Surrogate-model predictions

HfB2(10-11) deposited on GaSb(110) was studied in ML-estimated r2SCAN+rVV10 (remark: this method failed a lab check: work of separation), where its interfacial work of separation equals 1.6 J/m2.

Within ML-estimated r2SCAN+rVV10, Na(100) deposited on LuS(100) is found to have an interfacial work of separation of 0.4 J/m2.

the CuZn(110)/AlF3(10−10) interface was studied in ML-estimated r2SCAN+rVV10 (remark: this method failed a lab check: a work of adhesion's change between two substrates), where its interfacial work of separation equals 0.2 J/m2.

Within ML-estimated r2SCAN+rVV10, Fm-3m ScSb(100) on P63/mmc Os(0001) is found to have an interfacial work of separation of 2.7 J/m2.

Within ML-estimated r2SCAN+rVV10, V3Sb(110) deposited on Mo2C(010) is found to have an interfacial work of separation of 6.1 J/m2.

VIr3(111) deposited on Co2Si(001) was studied in ML-estimated r2SCAN+rVV10, where its interfacial work of separation equals 4.8 J/m2.

Within ML-estimated r2SCAN+rVV10, HfN(100) deposited on SrPd5(10-10) is found to have an interfacial work of separation of 3.5 J/m2.

Within ML-estimated r2SCAN+rVV10, NdMg2(110) deposited on Ni3Si(110) is found to have an interfacial work of separation of 3.7 J/m2.